Task: estimate the ML-HSE06 result for BrF3O4Sb4 (Pc, monoclinic).
Answer: estimated band gap 4.08 eV

Q: What does ML-HSE06 give for AlInSe4Zn (I-4, tetragonal)?
A: The estimated band gap is 2.50 eV.

Q: What does ML-HSE06 give for FSSc (P4/nmm, tetragonal)?
A: The estimated band gap is 1.94 eV.

Task: estimate the ML-HSE06 result for HfN3Ta2 (Immm, orthorhombic).
Answer: estimated band gap 0.00 eV

Q: What does ML-HSE06 give for Cs3Li2PuCl9 (P-3m1)?
A: The estimated band gap is 2.26 eV.

Q: What does ML-HSE06 give for C12H12Eu2O16 (P-1, triclinic)?
A: The estimated band gap is 2.77 eV.

Task: estimate the ML-HSE06 result for CaClCoN2Sr2 (P21/c, monoclinic).
Answer: estimated band gap 1.83 eV

Task: estimate the ML-HSE06 result for KO8PaW2 (I-4m2, tetragonal).
Answer: estimated band gap 0.82 eV